We used a machine-learned model to estimate what the named method would give for every value below; these are not calculations or measurements. Some random noise has been added.

If ML-predicted r2SCAN is used for the ErGa2 (relaxed from COD 1525485)/SiGe(001) interface with the Al-on-Si substitution (remark: an idealized interface), the resulting interface segregation energy (referenced to the dopant inside the semiconductor, negative if the best interface site attracts it) is -1.1 eV.
When a pair of adjacent defects in Si (Fd-3m) comprising an extra Ta atom between lattice sites and substitutional W on the Si site is treated with ML-predicted HSE06, the pair binding energy (neutral charge states, negative if unbound) is 2.33 eV.
For the Be_Si substitutional defect placed at the Nb3Ge-on-Si(111) interface (remark: an idealized interface), we find the ML-predicted r2SCAN segregation energy (minimum dopant energy over interface sites minus its energy within the semiconductor) to be about -1.8 eV.
Note that the ML-predicted HSE06 binding energy (energy released when two neutral defects form a neutral pair) for one Cr atom in place of a host Ge atom and substitutional Cl in adjacent positions in the germanium lattice is 1.8 eV.
Question: For substitutional Cd on the Si site next to Nb occupying one Si site in Si (Fd-3m), what is the pair binding strength (energy by which the neutral pair lies below its separate neutral constituents) in ML-predicted HSE06? Answer: 1.4 eV.
Density functional theory with ML-predicted r2SCAN puts the relaxed film-substrate work of separation for the Os(0001)/TiSi2(010) (C54 structure) interface with N impurities at 1.1e15 cm⁻² (remark: not checked against measurements) at 1.6 J/m2.
For the relaxed separation work of Ta(110) on BaO(110) (rock salt structure) with H at 0.82 monolayer coverage between them (remark: not checked against measurements), ML-predicted r2SCAN yields 0.89 J/m².
System: a single W interstitial adjacent to an interstitial Na atom in SiGe (remark: all defects neutral); functional: ML-predicted HSE06; defect-defect binding energy: 0.9 eV.
The neutral binding energy (referenced to the two isolated neutral defects, positive if pairing is favoured) that ML-predicted HSE06 assigns to the Te_P substitutional defect as a nearest neighbour of Ca at a site normally held by Ga in zinc-blende GaP is 2.1 eV.
For the first-neighbour pair formed by the S interstitial and the Ta_i defect in SiGe (F-43m), the defect binding energy (pair and separate parts all uncharged, positive means bound) at the ML-predicted HSE06 level of theory is about 0.77 eV.
Checked the ML-predicted HSE06 total vacancy-dopant binding energy for a vacancy with three S and one Ge on neighbouring lattice sites in Si (Fd-3m) (remark: all defects neutral) and got about 9.08 eV.
[ML-predicted HSE06] The neutral binding energy (referenced to the two isolated neutral defects, positive if pairing is favoured) for SiGe containing a single Br atom replacing Si and Ga substituting for Ge as nearest neighbours is about 1.73 eV.
For rutile-type ZnF2(110) coated with Au(001), with 9.7e14 atoms/cm² of C at the boundary (remark: this method failed a lab check: a work of adhesion's change between two substrates), the ML-predicted r2SCAN+rVV10 work of adhesion (energy per area to part the interface into relaxed surfaces, leaving the impurity where the energy is lower) is 0.6 J/m².
For the binding energy for a pair of adjacent defects in monolayer MoSe2 comprising F at a site normally held by Se and vanadium occupying one Mo site (remark: all defects neutral), the ML-predicted HSE06 value is about 1.77 eV.
For substitutional Hf on the Mo site with a vacancy left by a missing Mo atom as its nearest neighbour in monolayer MoS2, the pair binding energy (neutral charge states, negative if unbound) at the ML-predicted HSE06 level of theory is 0.51 eV.
